Properties predicted by machine learning for known or invented materials

1. NiGeSb2As2 (P3): ML-r2SCAN Im ε_inter at ħω = 3 eV 23.7
2. Fe12InGa3 (Pmmm): ML-r2SCAN Im ε_inter at ħω = 3 eV 12.5
3. Sr2MgAg3 (Fmmm): ML-r2SCAN Im ε_inter at ħω = 3 eV 2.87
4. Mg2Co3Ru (R-3m): ML-r2SCAN Im ε_inter at ħω = 3 eV 13.0
5. Ca2LaAg2Ge2 (R-3m): ML-r2SCAN Im ε_inter at ħω = 3 eV 9.3
6. Ca2Cu4Pd3Ge (P-4m2): ML-r2SCAN Im ε_inter at ħω = 3 eV 8.4
7. ScHf2N3 (P-3m1): ML-r2SCAN Im ε_inter at ħω = 3 eV 1.19
8. Co3In3P4 (P1): ML-r2SCAN+rVV10 Im ε_inter at ħω = 3 eV 17.6
9. Dy2NiAu2 (I4/mmm): ML-r2SCAN Im ε_inter at ħω = 3 eV 9.4
10. Pd3PtAu2 (P-1): ML-r2SCAN Im ε_inter at ħω = 3 eV 10.2
11. MoO2I2 (P4/mmm): ML-r2SCAN+rVV10 Im ε_inter at ħω = 3 eV 3.95
12. RuAuSb6 (C2/m): ML-r2SCAN+rVV10 Im ε_inter at ħω = 3 eV 22.8
13. La3MgIn (C2/m): ML-r2SCAN Im ε_inter at ħω = 3 eV 9.1
14. LaMgRhPd (F-43m): ML-r2SCAN Im ε_inter at ħω = 3 eV 11.1
15. Zr2Ru5AlSb2 (P4/mbm): ML-r2SCAN Im ε_inter at ħω = 3 eV 20.9
16. Ir2HfGa (P4/mmm): ML-r2SCAN Im ε_inter at ħω = 3 eV 17.4